These calculated values have been blurred a little, so none is exact

According to approximate HSE06, the nearest-neighbour pair of substitutional Sr on the Hf site and C substituting for O in monoclinic HfO2 (P21/c) has a complex binding energy for total charge +2 of 3.02 eV.